Machine-learning estimates, not calculations

compound, functional, work of separation per unit area [J/m²]
AgCoO₂(0001) on top of CaO(100), ML-estimated r2SCAN+rVV10, 1.2
CuS₂(110) on top of WC(101̄0), ML-estimated r2SCAN+rVV10, 1.8